Machine-learning estimates, not calculations

Crystal & Functional & Remark & Result \\
\hline
C(111) (diamond type)–Ca(001) interface & surrogate r2SCAN+rVV10 & this method failed its lab check & interface separation energy 1.53 J m⁻² \\
Nb3Sn(111)/Ir(111) interface & surrogate r2SCAN+rVV10 & - & work of separation per unit area 4.9 J m⁻² \\
Pm-3m LuMg(111) on C2/m ZnV2O6(10-1) & surrogate r2SCAN+rVV10 & this method failed a lab check: work of separation & work of separation per unit area 4.09 J m⁻² \\
TbZn(110)/PtTe2(0001) interface & surrogate r2SCAN+rVV10 & - & work of separation per unit area 1.64 J m⁻² \\
Mg4Ta2O9(0001)/cubic C(111) interface & surrogate r2SCAN+rVV10 & - & work of separation per unit area 0.12 J m⁻² \\
SrTl(110)/TaP(001) interface & surrogate r2SCAN+rVV10 & - & work of separation per unit area 2.64 J m⁻² \\
Pm-3m CuAu3(100) on Fd-3m TiW(100) [bcc (100)] & surrogate r2SCAN+rVV10 & - & work of separation per unit area 4.01 J m⁻² \\
Pnma TiSi(001) on Pmn21 Cu3AsS4(010) & surrogate r2SCAN+rVV10 & this method failed a lab check: work of separation & work of separation per unit area 2.18 J m⁻² \\